Surrogate-model predictions

We ran ML-r²SCAN+rVV10 on Pnma Cr3C2(001) on P-62m TaN(10-11) and found that its interface separation energy is 4.11 J/m^2. We ran ML-r²SCAN+rVV10 on the cubic Fe3Si (111)/cubic ScSb (100) interface and found that its interface separation energy is 2.08 J/m^2. We ran ML-r²SCAN+rVV10 on P42/nmc HfO2(100) on Fm-3m LaN(100) and found that its interface separation energy is 1.1 J/m^2. When P41212 TeO2(100) on R-3c InF3(01-12) is calculated with ML-r²SCAN+rVV10, the interface separation energy is 0.36 J/m^2. When the rhombohedral BiAlO3 (11-20)/trigonal BaSb2O6 (10-12) interface is calculated with ML-r²SCAN+rVV10, the interface separation energy is 1.53 J/m^2. We ran ML-r²SCAN+rVV10 on the cubic ScPt (110)/hexagonal YB2 (10-11) interface and found that its interface separation energy is 3.06 J/m^2. When the rhombohedral CuRhO2 (10-11)/orthorhombic CuSbS2 (001) interface is calculated with ML-r²SCAN+rVV10, the interface separation energy is 1.24 J/m^2. We ran ML-r²SCAN+rVV10 on the cubic Na (110)/hexagonal Zr (10-11) interface and found that its interface separation energy is 1.27 J/m^2. We ran ML-r²SCAN+rVV10 on the orthorhombic CaCl2 (100)/cubic BaZrO3 (100) interface and found that its interface separation energy is 0.92 J/m^2. When P42/nmc HfO2(101) on Pa-3 ZnSe2(110) is calculated with ML-r²SCAN+rVV10, the interface separation energy is 0.68 J/m^2. When the hexagonal Cr2AlC (0001)/tetragonal Pd4Se (110) interface is calculated with ML-r²SCAN+rVV10, the interface separation energy is 5.37 J/m^2. We ran ML-r²SCAN+rVV10 on the orthorhombic SrSn (010)/tetragonal CuAu (001) interface and found that its interface separation energy is 1.78 J/m^2. We ran ML-r²SCAN+rVV10 on the cubic CuAu3 (110)/orthorhombic CaNb2O6 (100) interface (remark: this method failed a lab check: work of separation) and found that its interface separation energy is 0.96 J/m^2. We ran ML-r²SCAN+rVV10 on Pbcn V2C(010) on C2/c YNbO4(22-1) (remark: this method failed a lab check: work of separation) and found that its interface separation energy is 2.54 J/m^2. We ran ML-r²SCAN+rVV10 on the Ti2N (101)–Al3Sc (111) interface (remark: this method has passed no lab check, and failed one on pairs that react) and found that its work of interfacial separation per unit area is 2.99 J/m^2. When the orthorhombic ZrPtGe (001)/monoclinic Cu2GeSe3 (010) interface is calculated with ML-r²SCAN+rVV10 (remark: this method failed a lab check: work of separation), the interface separation energy is 1.65 J/m^2. When the cubic Al (110)/rhombohedral Ni3C (11-23) interface is calculated with ML-r²SCAN+rVV10, the interface separation energy is 3.55 J/m^2. When the YF3 (001)–TiN (001) interface is calculated with ML-r²SCAN+rVV10 (remark: this method failed a lab check: a work of adhesion's change between two substrates), the work of interfacial separation per unit area is 1.02 J/m^2. We ran ML-r²SCAN+rVV10 on P4/mmm TiAl(101) on Pca21 HfO2(110) (remark: this method failed a lab check: work of separation) and found that its interface separation energy is 2.16 J/m^2. When the cubic NdCd (110)/rhombohedral CuRhO2 (10-14) interface is calculated with ML-r²SCAN+rVV10 (remark: this method failed a lab check: work of separation), the interface separation energy is 3.77 J/m^2. When Cm ScAl3N4(010) [wurtzite (11-20)] on Pcca BiGaO3(010) is calculated with ML-r²SCAN+rVV10, the interface separation energy is 1.2 J/m^2. When P63mc MoN(10-10) on I-4 ZnAl2Se4(100) is calculated with ML-r²SCAN+rVV10 (remark: this method failed a lab check: work of separation), the interface separation energy is 1.05 J/m^2. When the hexagonal Be (0001)/tetragonal TiH2 (112) interface is calculated with ML-r²SCAN+rVV10, the interface separation energy is 2.46 J/m^2. We ran ML-r²SCAN+rVV10 on the tetragonal Pr2O2Te (101)/tetragonal ScVO4 (100) interface and found that its interface separation energy is 0.77 J/m^2.